formula; symmetry; case; method; remark; result
Cu2MgSiSe3S; Cm, No. 8; substitutional phosphorus on the silicon site, under the most favorable growth conditions for the defect; ML-r2SCAN with HSE06 band edges; further charges may be stable; formation energy with Fermi level in mid gap 2.0 eV
IrHg; C2/m; (001) surface; an ML model of the study of adsorption in HSE06+D4 (starting from r2SCAN+rVV10's structures); -; adsorption energy of CO by HSE06+D4 -0.2 eV
KEr4Ge4 (potassium erbium germanide); Pnma, No. 62; -; ML-r²SCAN; -; plasma frequency 1.6 eV
As2O5; Pmmn; C on As's site; ML-r2SCAN+rVV10 with HSE06 band edges; further charges may be stable; transition level above valence band (0/-1) 1.7 eV
ScSeI; Pmmn, No. 59; temperature: 300; ML-r2SCAN+rVV10; -; mean lattice thermal conductivity with one isotope of each element at 300 K by the Boltzmann equation in r2SCAN 4 W/(m K)
GeO2; P42/nmc, No. 137; (001) surface plane, from the bulk band edges; ML-HSE; -; ionization energy 9.9 eV
Be3Ag2Ga7; C2/c; -; ML-GGA-PBEsol; -; phonon-limited resistivity at 300 K 17 μΩ cm
Pm-3m BaMoO3(100) on P63/mmc SrAgP(10-10); -; -; ML-r2SCAN+rVV10; this method failed a lab check; work of separation 1.0 J/m²